The following values are all machine-learning estimates of the named functional's results, rather than calculations or measurements. Some random noise has been added.

As for one Co atom in an interstitial position where Yb3Ge5 meets Si(111) (remark: an idealized interface), the segregation energy per atom (most stable interface position minus a position inside the semiconductor) with estimated r2SCAN comes out at -0.88 eV.
Note on the Y3Si5/SiGe(110) heterointerface hosting the Mn_i defect (remark: an idealized interface): segregation energy per atom (most stable interface position minus a position inside the semiconductor) with estimated r2SCAN is about -2.12 eV.
The estimated r2SCAN functional places the solute segregation energy (energy with the dopant at its preferred interface site less that with it in the semiconductor) for an interface between Y3Si5 and Ge(110) containing a single W interstitial (remark: an idealized interface) at about -3.0 eV.
At the estimated r2SCAN level, the segregation energy for an interface between Rh2Ge and Si(001) containing N substituting for Si (remark: an idealized interface) is -1.9 eV.
For a system consisting of P substituting for Ge sitting between the Ca5Ge3 film and the Ge(001) surface (remark: an idealized interface), the estimated r2SCAN segregation energy (negative when the best interface site is more stable than a site inside the semiconductor) is about -2.1 eV.
The estimated r2SCAN result for the interface segregation energy (referenced to the dopant inside the semiconductor, negative if the best interface site attracts it) of an interface between Nb (bcc) and Si(001) containing substitutional Ge on the Si site (remark: an idealized interface) is 0.6 eV.
At the estimated r2SCAN level, the segregation energy (dopant energy at the best interface site minus that inside the semiconductor) for Ga on a host lattice site at an interface site in the Hf5Si3 (Mn5Si3 type)/Si(111) stack (remark: an idealized interface) is -0.78 eV.
Method: estimated r2SCAN; property: dopant segregation energy; structure: a single Cr interstitial in the interfacial region of Rh2Si (Co2Si type)/Si(111) (remark: an idealized interface); value: about -1.87 eV.
The segregation energy for an interstitial B atom at the Si(111) face beneath a layer of W5Si3 (remark: an idealized interface), according to estimated r2SCAN, is about -3.86 eV.
Estimated interfacial segregation energy for an interstitial Mn atom at the buried interface of Al-covered Si(111) (remark: an idealized interface) (estimated r2SCAN): -2.19 eV.
The estimated r2SCAN value of the bulk-to-interface segregation energy for the Ga-on-Si substitution at the Si(110) face beneath a layer of Pt2Si (ThH2 type) (remark: an idealized interface) is -0.50 eV.
Q: What is the estimated r2SCAN bulk-to-interface segregation energy for the Sc interstitial at the interface between amorphous Hf0.9Si0.1O1.45N0.36 and SiGe(001) (remark: an idealized interface; a learned potential made the glass)? A: about -4.5 eV.
Method: estimated r2SCAN; property: bulk-to-interface transfer energy (dopant energy at the best interface site minus that in the semiconductor); structure: Ga at a site normally held by Si at the plane of contact between Mo2C and SiGe(001) (remark: an idealized interface); value: -0.7 eV.
Estimated interface segregation energy (referenced to the dopant inside the semiconductor, negative if the best interface site attracts it) for an interstitial Pt atom at the junction of TiSe (relaxed from COD 1538229) and Si(001) (remark: an idealized interface) (estimated r2SCAN): -2.33 eV.
We report the estimated r2SCAN segregation energy per atom (most stable interface position minus a position inside the semiconductor) for VIr on Si(111) with one C atom in an interstitial position at the interface (remark: an idealized interface) as -2.0 eV.
The estimated r2SCAN number for the interfacial segregation energy (energy at the preferred interface site, taking the semiconductor interior as zero) of an extra Ag atom between lattice sites at the interface that Si(001) forms with La5Si3 (remark: an idealized interface) is -2.1 eV.
Estimated r2SCAN puts the interface segregation energy (referenced to the dopant inside the semiconductor, negative if the best interface site attracts it) for Se at a site normally held by Si at the interface of SiGe(001) with an overlayer of NiSi (MnP type) (remark: an idealized interface) at -2.3 eV.
